Estimates, from a fitted model

For each compound: ML-estimated formation enthalpy [eV atom⁻¹]; ML-estimated volume per atom [Å³]; ML-estimated Debye temperature [kelvins]
Na₄ZnP₁₂N₂₂ | -0.65 11.5 660
AlSiMo | -0.44 14.3 591
NaAlAg2CO5 | -1.71 12.4 320
Cs₂MgO₂ | -1.96 22 211
Cd2O3 | -0.94 13.1 323
CaNb6 | 0.05 19.6 259
IrC [I41/acd] | 0.23 10.8 338
cubic holmium(III) telluride [No. 206] | -1.56 33 187